formula, symmetry, method, reflectance (λ = 650 nm) [%]
Ag4BaPt2, "P1, triclinic", ML-r2SCAN, 52.5